These calculated values have been blurred a little, so none is exact.

Our approximate r2SCAN+rVV10 with HSE06 band edges estimate of the electron barrier from the lower sheet into the upper for HfSeS on Mo0.75W0.25Te2 is -0.87 eV.
Approximate DFT (r2SCAN) predicts the migration barrier (in all three dimensions) for interstitial nitrogen (N_{i}) diffusion in AlAs (-1 charge state) to be about 1.79 eV.
If approximate DFT (r2SCAN) is used for V_{Ru}-mediated Nb_{Ru} diffusion in Ru, the resulting top of the highest hop in which the guest moves is about 0.8 eV.
For a system consisting of a vertical ZrSeS/MoTeSe heterostructure of monolayers, the approximate r2SCAN+rVV10 with HSE06 band edges electron barrier from the lower sheet into the upper is -0.7 eV.
In the approximate DFT (r2SCAN) description of a vacancy of O next to interstitial H in HfZrO4 (Pc, an ordered alloy) (remark: the atom fills the vacancy), the metastable transition level above valence band (+1/0) is about 4.6 eV.
Approximate hybrid DFT (HSE06) binding energy (positive if they attract) (between neutral defects) for the phosphorus–sodium complex (PTe–NaCd) in CdTe (remark: the host may rearrange around Na_Cd–P_Te(0); a lower state of Na_Cd–P_Te(0) may be missing): about 1.18 eV.
In the case of gallium substituted for germanium or silicon at the interface of Si0.75Ge0.25 grown on Si(110) (1.19×10¹⁴ per cm²) (remark: the alloy is an ordered stand-in), the segregation energy (from the interior of Si0.75Ge0.25) from approximate DFT (r2SCAN) is 0.0 eV.
The approximate DFT (r2SCAN) number for the unrelaxed work of separation of crystalline Nb3Re/a-HfO2 (remark: a learned potential made the glass) is about 3.2 J/m².
For the segregation energy (from the interior of In0.5Ga0.5As) of Si substituting for Al, Ga or In at the In0.5Al0.5As/In0.5Ga0.5As(001) interface (1.44×10¹⁴ per cm²), approximate DFT (r2SCAN) yields 0.05 eV.
For the migration barrier (along [0 0 1]) for interstitial oxygen (O_{i}) diffusion in β-Si3N4 (-2 charge state), the approximate hybrid DFT (HSE06) value is 0.6 eV.
